Estimates only: a machine-learned model predicted what each named method would give, and no value below is a calculation or measurement. Some random noise has been added.

The predicted relaxed work of separation (cost per unit area of detaching the film, with the impurity on the more favourable face) for the Sc(0001)/B-ended aluminium diboride-type ZrB2(0001) interface with B at a coverage of 1.14 ML (remark: this method has passed no lab check, and failed one on pairs that react), using ML-predicted r2SCAN+rVV10, is about 4.7 J/m2.
The ML-predicted r2SCAN+rVV10 value of the relaxed separation work (lower of the values for leaving the impurity on the film or on the substrate) for a film of Bi(0001) on HfSi2(111) (C49 structure) with B at a coverage of 2.00 ML at the interface (remark: this method has passed no lab check, and failed one on pairs that react) is 0.9 J/m2.
In this work, the relaxed film-substrate work of separation for Bi(0001) on Ta2C(01-12) (anti-CdI2 structure) with a sheet density of 2.9e14 Cl atoms per cm² trapped beneath the film (remark: not checked against measurements) at the ML-predicted r2SCAN level is about 0.8 J/m2.
The short answer is that the ML-predicted r2SCAN+rVV10 work of separation (relaxed, with the impurity staying on whichever surface gives the lower energy) for Au(111) on Pd-ended PdCoO2(0001) (delafossite structure) with B at 12.5 atoms per nm² trapped beneath the film (remark: this method has passed no lab check, and failed one on pairs that react) is about 2.34 J/m².
For a system consisting of the interface between W(110) and TiN(001) (rock salt structure) containing 0.56 ML of O (remark: not checked against measurements), the ML-predicted r2SCAN work of adhesion (energy per area to part the interface into relaxed surfaces, leaving the impurity where the energy is lower) is about 1.54 J/m².
Density functional theory with ML-predicted r2SCAN+rVV10 puts the relaxed separation work (lower of the values for leaving the impurity on the film or on the substrate) for the Cu3Au(111)/rock salt-type SrO(001) junction incorporating 11.4 atoms/nm² of P (remark: this method failed a lab check: a work of adhesion's change between two substrates) at 1.0 J/m².
The interfacial work of separation that ML-predicted r2SCAN assigns to a layer of Mg(0001) on a substrate of Mo2C(111) (ζ-Fe2N structure) with an amount of Cl equivalent to 0.92 ML sandwiched between them (remark: not checked against measurements) is about 0.43 J/m².
Our ML-predicted r2SCAN+rVV10 estimate of the work of separation (relaxed, with the impurity staying on whichever surface gives the lower energy) for the Ru(0001)/CrB-type TaB(111) boundary decorated with 1.1e15 atoms/cm² of N (remark: this method has passed no lab check, and failed one on pairs that react) is about 1.6 J/m².
Q: What is the ML-predicted r2SCAN+rVV10 relaxed separation energy per unit area for an overlayer of Tl(0001) on molybdenum disilicide-type MoSi2(001) with 1.22 ML of Ti at the buried interface (remark: this method has passed no lab check, and failed one on pairs that react)? A: 2.3 J/m2.
The predicted relaxed interfacial work of separation for Rh(111) deposited over 1.1e15 Cr atoms per square centimetre on ZrO2(-111) (baddeleyite structure) (remark: this method failed a lab check: a work of adhesion's change between two substrates), using ML-predicted r2SCAN+rVV10, is 2.4 J/m2.
The ML-predicted r2SCAN value of the film-substrate work of separation (including relaxation, with the impurity remaining on the surface where it is more stable) for delafossite-type PdCoO2(01-12) coated with Rh(111), with 13.1 atoms/nm² of C at the boundary (remark: not checked against measurements) is about 1.14 J/m².
Using ML-predicted r2SCAN+rVV10, we find that the work of separation (relaxed separated slabs minus the joined interface, per unit area, with the impurity on its preferred side) for Pb-ended PbTiO3(100) (tetragonal perovskite structure) coated with Nb(110), with an amount of S equivalent to 0.22 ML at the boundary (remark: this method failed a lab check: a work of adhesion's change between two substrates) is about 0.4 J/m².
